Estimated by a model fitted to DFT

Within ML-predicted HSE06, the Fe_Zr-Mg_Zr pair in monoclinic ZrO2 (remark: shallow levels aren't counted) is found to have a ε(0/-1) − E_V of 1.22 eV.

Within ML-estimated HSE, a hydrogen interstitial defect paired with a vanadium interstitial defect in cubic boron nitride (remark: shallow levels aren't counted) is found to have a trap level Et − Ev (+1/0) of 3.96 eV.

Within ML-predicted HSE06, a nearest-neighbor pair of Ga on the N site and substitutional Ga on the Al sublattice in wurtzite AlN (remark: shallow levels aren't counted) is found to have a E(-1/-2) − E_VBM of 4.47 eV.

Within surrogate HSE06, a single I atom replacing Si adjacent to Au at a site normally held by Si in silicon (remark: shallow levels aren't counted) is found to have a transition level above valence band (+2/+1) of 0.43 eV.

Within surrogate HSE, interstitial Co next to interstitial vanadium (V, which isn't a vacancy) in HfO2 (Pca21) (remark: shallow levels aren't counted) is found to have a charge-state transition level (+2/+1) referenced to the VBM of 4 eV.

Within ML-HSE06, the 1NN complex of a single P atom replacing Al with Zn substituting for Al in α-Al2O3 (remark: shallow levels aren't counted) is found to have a ε(-1/-3) referenced to the valence band edge of 6.44 eV.

Within estimated HSE06, the Ca_Zn-O_Ga complex in InGaZnO4 (P2/m) (an ordered alloy) (remark: shallow levels aren't counted) is found to have a location of ε(+2/+1) above the valence band edge of 0.49 eV.

Within estimated HSE06, the 1NN complex of one N atom in place of a host O atom with an extra O atom between lattice sites in beta-Ga2O3 (C2/m) (remark: shallow levels aren't counted) is found to have a thermodynamic +1/0 level above the valence band of 2.22 eV.

Within surrogate HSE06, a complex of S replacing a C atom and interstitial Mn in 4H-SiC (remark: shallow levels aren't counted) is found to have a location of ε(+2/+1) above the valence band edge of 1.6 eV.

The Ge_Zn-Ti_Zn pair in zinc-blende ZnS (F-43m) was studied in ML-predicted HSE06 (remark: shallow levels aren't counted), where its thermodynamic charge transition level (+2/+1) from the valence band equals 1.43 eV.

Within ML-estimated HSE06, Li at a Ge site next to a V_Si vacancy in zinc-blende SiGe (F-43m) (an ordered alloy) (remark: shallow levels aren't counted) is found to have a -1/-2 level, VBM-referenced of 0.79 eV.

Within surrogate HSE06, substitutional Sr on the Si site with Ca substituting for Si as its nearest neighbour in beta-Si3N4 (remark: shallow levels aren't counted) is found to have a position of the -3/-4 level above the VBM of 3.45 eV.

A nearest-neighbor pair of a lithium interstitial and interstitial hydrogen in wurtzite GaN (P63mc) was studied in surrogate HSE06 (remark: shallow levels aren't counted), where its energy of the +2/0 transition above the valence band top equals 2.21 eV.

Copper on the cerium site paired with iron in place of one cerium atom in fluorite CeO2 was studied in estimated HSE06 (remark: shallow levels aren't counted), where its -1/-2 ionization level above the VBM equals 1.63 eV.

Within ML-estimated HSE06, the 1NN complex of the Ag_Zr substitutional defect with Fe on the Zr sublattice in HfZrO4 (Pc) (an ordered alloy) (remark: shallow levels aren't counted) is found to have a 0/-1 level relative to the VBM of 0.96 eV.

A vacant O site and Re occupying one Si site side by side in α-quartz SiO2 was studied in surrogate HSE06 (remark: shallow levels aren't counted), where its +2/+1 charge-state transition energy above the VBM equals 2.32 eV.